{"formula": "monoclinic KTiTe2", "sg": "C2/c, no. 15", "xc": "ML-r2SCAN+rVV10", "estimated energy band gap [eV]": 0.79}
{"formula": "tetragonal LiSiBS4", "sg": "I-4, no. 82", "case": "neutral V_Li center, lithium-rich environment", "xc": "ML-DFT-r2SCAN", "defect formation enthalpy ΔHf [eV]": 3.83}
{"formula": "monoclinic Mg3Zn7SnRh2O15", "sg": "P21, no. 4", "xc": "ML-r2SCANh", "remark": "without LO-TO splitting", "highest Γ-point phonon frequency [1/cm]": 657}
{"formula": "trigonal Li8MnSnP3S15", "sg": "P3, no. 143", "xc": "ML-r2SCAN+U+rVV10 and HSE06", "static relative permittivity": 9.6}
{"formula": "monoclinic TlSmAl2Se6", "sg": "P21, no. 4", "xc": "ML-r2SCAN+rVV10", "G-modulus [GPa]": 17.2}
{"formula": "NiGe (111) covered by Zn (0001)", "xc": "ML-r2SCAN+rVV10", "remark": "this method failed a lab check", "ideal work of separation [J m-2]": 1.65}
{"formula": "monoclinic Hf2ThTi3GeC4", "sg": "C2/m, no. 12", "xc": "ML-DFT-r2SCAN", "bulk modulus [GPa]": 164}
{"formula": "AlGaN2 (0001)/BeCu interface", "xc": "ML-r2SCAN with HSE06 band edges", "remark": "this method failed a lab check", "Ec − EF at the interface [eV]": 1.21}
{"formula": "orthorhombic BaCdSe2", "sg": "Pmc21, no. 26", "xc": "ML-r2SCAN+rVV10", "effective mass of holes [m_0]": 1.04}
{"formula": "tetragonal Ti2Bi", "sg": "I4/mmm, no. 139", "xc": "ML-r2SCAN+rVV10", "orientation-averaged linear expansion coefficient α(300 K) [10⁻⁶/K]": 10.1}
{"formula": "monoclinic Al8Rh4B", "sg": "Pc, no. 7", "case": "aluminum–rhodium anti-site defect pair, charge: 0", "xc": "ML-DFT-r2SCAN", "ΔE for site exchange of a nearby atom pair [eV]": 1.71}
{"formula": "glassy SiAlMgBOxNy (Si:Al:Mg:B = 61:15:13:11, O:N = 36:64)", "xc": "ML-DFT-r2SCAN", "remark": "a learned potential made the glass", "static dielectric constant": 8.0}
{"formula": "monoclinic Ca2GeAs2", "sg": "P21/c, no. 14", "case": "H_i center", "xc": "ML-DD-RSH-CAM", "remark": "further charges may be stable", "ε(+/0) − Ev [eV]": 0.42}
{"formula": "monoclinic Sn11GeTe24", "sg": "P21, no. 4", "xc": "ML-DFT-r2SCAN", "G-modulus [GPa]": 9.5}
{"formula": "interface between largely disordered Hf3Bi and a-Al2O3", "xc": "ML-DFT-r2SCAN", "remark": "a learned potential made the glass; this method failed a lab check", "effective work function of the metal on the dielectric [eV]": 3.59}
{"formula": "CsTl2AgS2", "sg": "Ibam", "xc": "ML-r2SCAN+rVV10", "me* [m_0]": 0.40}
{"formula": "monoclinic Rb4Br3F", "sg": "P2/c, no. 13", "xc": "ML-DD-r2SCANH with spin-orbit coupling", "estimated energy band gap [eV]": 7.75}
{"formula": "cubic Tm6Ge16Zn7", "sg": "Fm-3m, no. 225", "xc": "ML-DFT-r2SCAN", "formation energy from the elements [eV per atom]": -0.40}
{"formula": "Mg0.0625Cd0.9375Te/Hg0.6875Cd0.125Mg0.1875Te heterostructure on a (001) CdTe substrate", "xc": "ML-HSE06 with spin–orbit coupling", "remark": "this method failed a lab check", "conduction band offset Ec(Hg0.6875Cd0.125Mg0.1875Te) − Ec(Cd0.9375Mg0.0625Te) [eV]": -0.70}
{"formula": "amorphous La75Al25 oxynitride with 24% N", "xc": "an ML model of a learned potential", "volumetric mass density [g cm⁻³]": 5.46}
{"formula": "Ga3Pt2", "sg": "R-3m", "xc": "ML-DFT-r2SCAN", "bulk modulus [GPa]": 137}
{"formula": "tetragonal BiTaCo2", "sg": "I4/m, no. 87", "xc": "ML-DFT-r2SCAN", "formation energy from the elements [eV per atom]": 0.10}
{"formula": "α-cristobalite-structured SiO2 (101) covered by CuPd (110)", "xc": "ML-r2SCAN+rVV10 with HSE06 band edges", "Ec − EF at the interface [eV]": 4.00}
{"formula": "rhombohedral Li2ZrUO6(01-15) slab", "sg": "R3, no. 146", "xc": "ML-DFT-r2SCAN", "surface formation energy [J m-2]": 1.09}
{"formula": "hexagonal NbN (10-10)/orthorhombic KO (010) contact", "xc": "ML-r2SCAN+rVV10 with HSE06 band edges", "remark": "this method failed a lab check", "Ec − EF at the interface [eV]": 3.20}
{"formula": "rhombohedral Be6Sn5BCl3F24", "sg": "R-3m, no. 166", "xc": "ML-DFT-r2SCAN", "estimated energy band gap [eV]": 4.38}
{"formula": "orthorhombic Y2Ni2Ca(001) slab", "sg": "Cmmm, no. 65", "xc": "ML-DFT-r2SCAN", "work function φ [eV]": 2.83}
{"formula": "trigonal Ho2O2Se (0001)/rhombohedral CrCl3 (0001) heterojunction", "xc": "ML-r2SCAN+rVV10 with HSE06 band edges", "remark": "4f levels left out", "valence band offset Ev(Ho2O2Se) − Ev(CrCl3) [eV]": 3.22}
{"formula": "orthorhombic RbAgBi2PdSe6(100) slab", "sg": "Pca21, no. 29", "xc": "ML-DFT-r2SCAN", "ionization potential (IP) [eV]": 4.76}
{"formula": "rhombohedral TlYSe2", "sg": "R-3m, no. 166", "xc": "ML-r2SCAN, averaged at 300 K, over all directions", "average effective mass of holes [m_0]": 0.283}
{"formula": "tetragonal Ce5Hf15Ti7N26", "sg": "I-4, no. 82", "xc": "ML-DFT-r2SCAN", "estimated energy band gap [eV]": 0.00}
{"formula": "rhombohedral La8P3Te3S", "sg": "R-3m, no. 166", "xc": "ML-r2SCAN+rVV10", "formation energy from the elements [eV per atom]": -1.82}